# Estimates from a network trained on simulations for real and hypothetical materials (not simulated directly)

[ML-r2SCAN] Re [P6_3/mmc], barium dissolved at low concentration: enthalpy of dissolution of the solute from its elemental form = 6.68 eV
[ML-r²SCAN with HSE06 band edges] Li3InV2O8 [P1], In on V's site, in the growth that favours it most (remark: further charges may be stable): defect formation energy with EF halfway between the VBM and CBM = 3.44 eV
[ML-r2SCAN] C2H2K2N8O5 [Pnna]: bulk modulus K = 22.2 GPa
[ML-r2SCAN] Ca2NiCu3 [R-3m], (01-12) surface: work function φ = 2.92 eV